Estimated by a model fitted to DFT

At the surrogate r²SCAN+rVV10 level, a film of orthorhombic Co2Si (100) on rhombohedral RbErO2 (10-14) (remark: this method failed a lab check: work of separation) shows a work of separation of 1.71 J/m². At the surrogate r²SCAN+rVV10 level, a film of L12 ThRh3 (100) on cubic KMgF3 (100) (remark: this method failed a lab check: work of separation) shows a work of separation of 1.09 J/m². At the surrogate r²SCAN+rVV10 level, a film of tetragonal TaO2 (100) on hexagonal InGaO3 (0001) (remark: this method failed a lab check: work of separation) shows a work of separation of 1.99 J/m². According to surrogate r²SCAN+rVV10, a film of hexagonal Pt2B (10-10) on cubic PbS (100) (remark: this method failed a lab check: work of separation) has a work of separation of 1.19 J/m². According to surrogate r²SCAN+rVV10, a film of tetragonal HfH2 (112) on orthorhombic W2C (010) has a work of separation of 3.79 J/m². According to surrogate r²SCAN+rVV10, a film of tetragonal MoO2 (100) on cubic Ir (111) has a work of separation of 2.28 J/m². At the surrogate r²SCAN+rVV10 level, Ru(0001) on Ta2O5(111) (B-type pentoxide structure) (remark: this method failed a lab check: a work of adhesion's change between two substrates) shows a work of separation of 1.54 J/m². According to surrogate r²SCAN+rVV10, P4/mcc NbTe4(111) on Fm-3m Pd(111) has a work of separation of 2.14 J/m².